At the ML-DFT-r2SCAN level, a-HfSiO4 with a Lu3Ga metal gate (remark: a learned potential made the glass) shows a work per unit area to separate the interface without relaxation of 3.10 J m⁻².
At the ML-DFT-r2SCAN level, InAsO3 (P21/m) shows a hole effective mass of 1.63 m₀.
According to ML-DFT-r2SCAN, Ag2 Sr1 Y3 (P2/m, #10) has a bulk modulus K of 40.8 GPa.
At the ML-DFT-r2SCAN level, Co3 Si1 Sn1 (P-6m2, #187) shows a bulk modulus K of 158 GPa.
According to ML-r2SCAN+rVV10, Pn-3m Cu2O(111)/Pna21 BeSiN2(010) (remark: this method failed a lab check) has a work of separation W_sep of 2.18 J m⁻².
According to ML-r2SCAN+rVV10 with HSE06 band edges, a Pnnm Pd2B(110)/P63/mmc MoS2(0001) stack (remark: this method failed a lab check) has an electron Schottky barrier of 0.49 eV.
At the ML-DFT-r2SCAN level, neutral V(N) in Bi1 N1 Zr2 (P63/mmc, #194) (under nitrogen-rich conditions) shows a ΔEf of 3.72 eV.
At the ML-r2SCAN+rVV10 level, C4H10Cl4HfSe2 (P21, #4) shows an electron band mass of 11.5 m₀.